SrAs2O6 (space group No. 162); ML-r2SCAN, averaged at 300 K, over all directions; average effective mass of holes: 6 m_e
(210) InTeSe surface (space group No. 198); ML-r2SCAN+rVV10; γ_surf: 0.3 J/m^2
amorphous arsenic-tellurium-selenium (28 at.% As, 27 at.% Te and 45 at.% Se); ML-r2SCAN+rVV10 (remark: a learned potential made the glass); E_form: 0.0 eV per atom
Ca2Ti6Ge3 (space group R-3c); ML-r²SCAN; bulk resistivity at room temperature: 138 μΩ-cm
V3Rh/ZnS(110) Schottky contact; ML-r2SCAN with HSE06 band edges (remark: this method failed a lab check); Φ_Bn: 1.2 eV
amorphous germanium-silicon-tellurium (7 at.% Ge, 52 at.% Si and 41 at.% Te); ML-r2SCAN+rVV10 (remark: a learned potential made the glass); ρ: 4.1 g/cm^3
CrGeO2N (space group No. 9); ML-r2SCAN, quasi-harmonic to first order; α_V/3 at 300 K (r2SCAN): 5 10⁻⁶/K
RaNd2CuO5 (space group P4/mbm), (100) surface; ML-r²SCAN (remark: 4f levels left out); ionisation energy: 3.1 eV
amorphous Hf-Al-Ta-Ti-O (cation ratio Hf:Al:Ta:Ti = 32:27:27:14); ML-r2SCAN with HSE06's shift (remark: a learned potential made the glass; this method failed a lab check); predicted Tauc bandgap E_g: 4.4 eV
Ca3SnS4 (space group No. 25); ML-HSE; high-frequency relative permittivity: 7.2
MgSiP2 (space group Pna21), Sb on Si's site; ML-HSE (remark: further charges may be stable); (0/1+) thermodynamic transition level above the valence band edge: 1.7 eV
SrGaAlS4 (space group No. 125); ML-r²SCAN; B_0: 39 GPa